ML estimates for known or invented materials

trigonal CaCd2As2(0001)/hexagonal MoTe2(0001) by ML-r2SCAN+rVV10 with HSE06 band edges -> valence band step from MoTe2 to CaCd2As2 0.93 eV
SrZrO3–Ba0.5Pb0.5Hf0.5Ti0.5O3 heterointerface, (001) orientation, at the in-plane lattice constant of BaSnO3 by an ML model of a dielectric-dependent hybrid + spin-orbit coupling (remark: this method failed a lab check) -> valence band step from Ba0.5Pb0.5Hf0.5Ti0.5O3 to SrZrO3 -0.96 eV
Td-WTe2–PtTe2 monolayer interface by ML-r2SCAN+rVV10 -> energy per unit area to separate the interface into unrelaxed slabs 0.27 J m⁻²
Ir3Ag/ZrO2, with 4.5 O/nm² at the interface by ML-r2SCAN (remark: a learned potential made the glass) -> work per unit area to separate the interface without relaxation 2.34 J m⁻²
Y3EuRu4O14 [R-3m, no. 166] by ML-PBEsol+U (remark: without LO-TO splitting) -> highest optical phonon frequency at Γ 694 cm^-1
Na3MoO3F3 [R3, no. 146] by ML-r2SCAN -> static dielectric constant 6.15
AcYLu3In3B8O24 [P-1, no. 2], T = 300 K by ML-r2SCAN -> isotopically pure lattice thermal conductivity 3.04 W/m·K
ZnSb6O8(SO4)2 [P-1, no. 2] by ML-r2SCAN+U+rVV10 -> predicted band gap 3.59 eV
Cu2GeO5(011) surface [P1, no. 1] by ML-r2SCAN -> surface energy 0.60 J m⁻²
Li3Zn [I4/mmm] by ML-r2SCAN -> formation energy -0.07 eV per atom
ZrGa2/Si(110) by ML-r2SCAN -> interface energy 0.82 J m⁻²
CsCuAu2(100) surface [P4/nmm, no. 129] by ML-r2SCAN+rVV10 -> workfunction 2.85 eV
amorphous silicon hafnium oxynitride (Hf/(Si+Hf) = 0.08, N/(N+O) = 0.09) by ML-r2SCAN+rVV10 (remark: a learned potential made the glass) -> per-atom formation energy -2.81 eV per atom
PCrS3 [R3], at 300 K by ML-r2SCAN+rVV10 -> isotopically pure lattice thermal conductivity 12.9 W/m·K
Ge4Se3S [P-1, no. 2], vanadium-for-Ge substitution, at the allowed chemical potentials that minimize its formation energy by ML-r2SCAN+rVV10 with HSE06 band edges (remark: further charges may be stable) -> formation energy for EF in the middle of the band gap 1.44 eV
CrCoIr2 [Pmm2, no. 25] by ML-r2SCAN -> predicted band gap 0.00 eV